Rough figures, taken from calculations and perturbed at random

{"compound": "cubic C (carbon)", "space_group": "Fd-3m, no. 227", "system": "beryllium–hydrogen complex (Be_C–H_i)", "method": "approximate DFT-HSE06", "remark": "at or just beyond a band edge in HSE06", "transition level above valence band (+1/0) [eV]": -0.09}
{"compound": "hexagonal boron nitride", "system": "nitrogen–nitrogen complex (N_B–N_B)", "method": "approximate DFT-HSE06", "remark": "the host may rearrange around N_B–N_B(-1)", "transition level above valence band (0/-1) [eV]": 4.99}
{"compound": "4H-silicon carbide", "system": "magnesium–titanium complex (Mg_Si–Ti_Si)", "method": "approximate DFT-HSE06", "transition level above valence band (0/-1) [eV]": 0.74}
{"compound": "2H-tungsten disulfide", "space_group": "P63/mmc, no. 194", "system": "vacancy–vacancy complex (V_W–V_W)", "method": "approximate DFT-HSE06", "remark": "v_W–v_W(-2) may not be converged; v_W–v_W(-3) may not be converged", "transition level above valence band (-2/-3) [eV]": 1.35}
{"compound": "α-Al2O3", "space_group": "R-3c", "system": "Sn on Al's site", "method": "approximate DFT-HSE06", "transition level above valence band (+1/-1) [eV]": 6.07}
{"compound": "zinc-blende Si0.5Ge0.5", "system": "arsenic–antimony complex (As_Si–Sb_Si), ordered alloy structure", "method": "approximate DFT-HSE06", "transition level above valence band (+2/+1) [eV]": 0.78}
{"compound": "wurtzite GaN", "space_group": "P63mc", "system": "Li on Ga's site next to Mg on Ga's site", "method": "approximate DFT-HSE06", "remark": "the host may rearrange around Li_Ga–Mg_Ga(0)", "transition level above valence band (0/-1) [eV]": 0.71}
{"compound": "Si (silicon)", "system": "bismuth–chlorine complex (Bi_Si–Cl_i)", "method": "approximate DFT-HSE06", "remark": "Bi_Si–Cl_i(+2) is lower with its parts further apart", "transition level above valence band (+2/0) [eV]": 0.56}
{"compound": "AlAs (aluminum arsenide)", "system": "beryllium–carbon complex (Be_Al–C_As)", "method": "approximate DFT-HSE06", "transition level above valence band (-1/-2) [eV]": 0.5}
{"compound": "rhombohedral perovskite LAO", "system": "calcium–calcium complex (Ca_La–Ca_La)", "method": "approximate DFT-HSE06", "transition level above valence band (-1/-2) [eV]": 0.72}
{"compound": "monoclinic zirconium dioxide", "system": "chlorine–magnesium complex (Cl_O–Mg_Zr)", "method": "approximate DFT-HSE06", "remark": "the host may rearrange around Cl_O–Mg_Zr(+1)", "transition level above valence band (+1/-1) [eV]": 1.14}
{"compound": "monoclinic hafnia", "space_group": "P21/c, no. 14", "system": "tin–titanium complex (Sn_Hf–Ti_Hf)", "method": "approximate DFT-HSE06", "transition level above valence band (+1/0) [eV]": 0.24}